Rough figures, taken from calculations and perturbed at random

Ge at the Si position adjacent to Mg at the Si position (Ge_Si–Mg_Si) in 4H-SiC was studied in approximate DFT-HSE06, where its binding energy (positive if they attract) (between neutral defects) equals -0.25 eV. Within approximate DFT-HSE06, Lu at the Hf position adjacent to Sc at the Hf position (Lu_Hf–Sc_Hf) in monoclinic HfO₂ is found to have a binding energy (positive if they attract) (Lu_Hf(-1) + Sc_Hf(-1) → Lu_Hf–Sc_Hf(-2)) of -0.52 eV.